Machine-learning estimates, not calculations

Compound	Method	Remark	Work per unit area to separate the interface into two free surfaces [J/m2]
Immm V3B4(110) on P4/mmm FePd(001)	ML-estimated r²SCAN+rVV10	-	5.32
film of hexagonal TaGe2 (10-10) on SiO2 (100) [P41212]	ML-estimated r²SCAN+rVV10	this method failed a lab check: work of separation	2.9